Values estimated by a neural network for real and hypothetical materials (not first-principles results).

Q: What does ML-r2SCAN meta-GGA give for Na2LiAsS4 (I-42m) (remark: without LO-TO splitting)?
A: The highest zone-center phonon is 424 cm-1.

Q: What does ML-r2SCAN meta-GGA give for Ba7Cd12SeS18(121) surface (Pnma)?
A: The ionization potential is 5.09 eV.

Task: estimate the ML-r²SCAN+rVV10 result for a-Al0.5Si0.37Ti0.08Ba0.05O1.7 (remark: a learned potential made the glass).
Answer: Young's modulus 92 GPa

Task: estimate the ML-HSE06 + SOC result for the Ga0.625In0.375As/Sn heterojunction, strained to Si (110) (remark: this method failed a lab check).
Answer: electron barrier from the first layer into the second -0.15 eV